Machine-learning estimates, not calculations

compound  space group  system  theory  remark  result
InGaZnO4  P2/m  As on Zn's site next to Si on O's site, an ordered alloy  surrogate hybrid DFT (HSE06)  -  binding energy Eb (positive if bound) for (As(Zn)-Si(O)) (q = +2) from As(Zn) (q = +2) + Si(O) (q = 0) 1.79 eV
alpha-quartz GeO2  P3121  Si on Ge's site next to Ti on Ge's site  surrogate hybrid DFT (HSE06)  -  binding energy Eb (positive if bound) for Fermi energy at the conduction band edge 0.01 eV
wurtzite GaN  P63mc  Mn on Ga's site next to W on Ga's site  ML-hybrid DFT (HSE06)  shallow levels aren't counted  (3+/2+) defect level above the top of the valence band 0.5 eV
α-Al2O3  R-3c  S on O's site next to Zr on Al's site  estimated hybrid DFT (HSE06)  -  binding energy Eb (positive if bound) for (S(O)-Zr(Al)) (q = +1) from S(O) (q = 0) + Zr(Al) (q = +1) 0.14 eV
monoclinic hafnium oxide  P2₁/c  As incorporated on the O sublattice adjacent to Sn incorporated on the Hf sublattice  ML-predicted hybrid DFT (HSE06)  shallow levels aren't counted  (+/-) defect level above the top of the valence band 2.33 eV
bixbyite yttrium oxide  -  interstitial C adjacent to interstitial Li  ML-hybrid DFT (HSE06)  -  binding energy Eb (positive if bound) for neutral defects 2.36 eV
diamond cubic silicon  Fd3̄m  substitutional F impurity adjacent to interstitial Cu  ML-estimated hybrid DFT (HSE06)  shallow levels aren't counted  (2+/+) defect level above the top of the valence band 0.26 eV
cassiterite (tin dioxide)  -  Si incorporated on the Sn sublattice adjacent to interstitial H  ML-hybrid DFT (HSE06)  shallow levels aren't counted  (2+/+) defect level below the bottom of the conduction band 2.83 eV
β-gallium oxide  -  F incorporated on the O sublattice adjacent to interstitial F  estimated hybrid DFT (HSE06)  shallow levels aren't counted  (+/0) defect level above the top of the valence band 0.51 eV
bixbyite scandium oxide  -  Na incorporated on the Sc sublattice adjacent to a native O interstitial  ML-hybrid DFT (HSE06)  shallow levels aren't counted  (0/-) defect level above the top of the valence band 1.6 eV
β-Si3N4  P63/m  Mg on Si's site next to Ta on Si's site  surrogate hybrid DFT (HSE06)  shallow levels aren't counted  (2-/3-) defect level above the top of the valence band 5.59 eV
bixbyite indium oxide  Ia3̄  B incorporated on the In sublattice adjacent to Ca incorporated on the In sublattice  estimated hybrid DFT (HSE06)  -  binding energy Eb (positive if bound) for (B(In)-Ca(In)) (q = -1) from B(In) (q = 0) + Ca(In) (q = -1) 0.31 eV
CdTe  F-43m  W migration by the vacancy mechanism, zinc-blende, on Cd's site, paired with a vacancy of Cd, charge -1  ML-DFT (r2SCAN)  -  migration barrier 1.66 eV
diamond-cubic Ge  Fd-3m  In on Ge's site next to interstitial C  surrogate hybrid DFT (HSE06)  -  binding energy Eb (positive if bound) for neutral defects 0.93 eV
BN  F-43m  Ga on N's site next to interstitial N  estimated hybrid DFT (HSE06)  shallow levels aren't counted  (2-/3-) defect level below the bottom of the conduction band 0.64 eV
zincblende aluminum arsenide  -  Re incorporated on the Al sublattice adjacent to interstitial H  surrogate hybrid DFT (HSE06)  -  binding energy Eb (positive if bound) for (Re(Al)-Hᵢ) (q = -1) from Re(Al) (q = 0) + Hᵢ (q = -1) 0.52 eV